Formula  Symmetry  Case  Functional  Remark  (+/0) CTL above the VBM [eV]
ordered Be₃As₀.₅P₁.₅  P3̄m1  phosphorus antisite on the beryllium site (PBe)  ML-r2SCAN with HSE06 band edges  further charges may be stable  0.75
AgNb3O8  Ibam  Ni on Nb's site  ML-r2SCAN with HSE06 band edges  further charges may be stable  0.58
Cu2CdGeSe4  I-42m  Tm on Cd's site  ML-DFT-HSE06  further charges may be stable; 4f levels left out  0.85
InGd₂PO₇  Pnnm  phosphorus antisite on the indium site (PIn)  ML-r2SCAN with HSE06 band edges  further charges may be stable  3.64
FeSbSe  P2₁/c  bromine substitutional on selenium (BrSe)  ML-r2SCAN with HSE06 band edges  further charges may be stable  0.62
Au2(SeO3)2(SeO4)  Cmc21  Br on O's site  ML-r2SCAN+rVV10 with HSE06 band edges  further charges may be stable  2.15
Cu2HgSiO2S2  Fmm2  F on O's site  ML-DFT-HSE06  further charges may be stable  1.30
CdGeP₂  I4̄2d  germanium antisite on the cadmium site (GeCd)  ML-DD-RSH-CAM  further charges may be stable  1.04
AlGd₃O₆  Cmc2₁  chlorine substitutional on oxygen (ClO)  ML-r2SCAN with HSE06 band edges  further charges may be stable  5.05
SnZnP₁₄  Pnma  oxygen substitutional on phosphorus (OP)  ML-DFT-HSE06  further charges may be stable  1.26
Y2TiO5  Pnma  Zr on Y's site  ML-r2SCAN with HSE06 band edges  further charges may be stable  4.34
Sn3N4  Fd-3m  Al on Sn's site  ML-r2SCAN with HSE06 band edges  further charges may be stable  0.29
ordered Sn₀.₅Si₀.₅O₂  P4̄2₁m  antimony substitutional on tin (SbSn)  ML-DFT-r2SCAN  further charges may be stable  3.63
ordered In₀.₅Al₀.₅As  I4̄2d  titanium substitutional on aluminum (TiAl)  ML-DD-RSH-CAM  further charges may be stable  0.49
CaGeSiO₅  C2/c  iron substitutional on germanium (FeGe)  ML-r2SCAN with HSE06 band edges  further charges may be stable  1.18
FeI₃O₉  P6₃  oxygen vacancy (VO)  ML-DFT-HSE06  further charges may be stable  1.80
GaCdSbSe  R3m  silicon substitutional on gallium (SiGa)  ML-DD-RSH-CAM  further charges may be stable  1.14
ZrRaO₃  R3̄c  niobium substitutional on zirconium (NbZr)  ML-DFT-HSE06  further charges may be stable  3.73
MgBaO₂  Cmcm  magnesium antisite on the barium site (MgBa)  ML-DFT-HSE06  further charges may be stable  0.58
WS2  R3m  interstitial Li  ML-r2SCAN+rVV10 with HSE06 band edges  further charges may be stable  1.49
ZnSrAsF  P4/nmm  indium substitutional on zinc (InZn)  ML-r2SCAN with HSE06 band edges  further charges may be stable  1.37
ZnSrSe₂  Pmc2₁  selenium antisite on the zinc site (SeZn)  ML-DFT-HSE06  further charges may be stable  0.46
antifluorite Mg₂C  -  erbium substitutional on magnesium (ErMg)  ML-r2SCAN with HSE06 band edges  further charges may be stable; 4f levels left out  1.35
GeTeSe  P2₁/c  fluorine substitutional on tellurium (FTe)  ML-r2SCAN+rVV10 with HSE06 band edges  further charges may be stable  0.62